Surrogate-model predictions

[surrogate r2SCAN+rVV10] ThN(111)/Ho2O2Se(0001) stack (remark: this method failed a lab check: work of separation): work of separation = 3.01 J/m²
[surrogate r2SCAN+rVV10] Ba3SnO(110)/YAlO3(001) stack (remark: this method failed a lab check: work of separation): work of separation = 0.71 J/m²